Compound & Symmetry & Theory & Result \\
\hline
Ag$_2$Sn$_5$Pd$_4$ & C2/m & ML-DFT-r2SCAN & formation energy E$_f$ calculated with spin–orbit coupling (SOC) -0.25 eV atom⁻¹ \\
Ho$_2$NiGe$_3$ & Cm, monoclinic & ML-DFT-r2SCAN & energy of the lowest plasmon mode 15.9 eV \\